Neural-network predictions for real and hypothetical materials (not simulated directly).

Calculations on a neutral zirconium-site vacancy (V_Zr) in monoclinic Zr3CO4 (space group C2/m, No. 12) (Zr-rich) with ML-DFT-r2SCAN yield a ΔEf of 7.25 eV.

With ML-r2SCAN on a learned potential's paths, we obtain for calcium vacancy migration in monoclinic CaCrO4 (space group P2_1/c, No. 14) (ion charge: 2, path: the easiest) a diffusion energy barrier of 1.59 eV.

Calculations on a selenium-site vacancy (V_Se) in rhombohedral Sc6SeO12 (space group R-3, No. 148) (under the most favorable growth conditions for the defect) with ML-r2SCAN with HSE06 band edges (remark: further charges may be stable) yield an energy of defect formation with the Fermi level at the gap centre of 7.54 eV.

Calculations on monoclinic BaLa2TiO6 (space group Pc, No. 7) with ML-DFT-r2SCAN (remark: without LO-TO splitting) yield a highest optical phonon frequency at Γ of 697 cm^-1.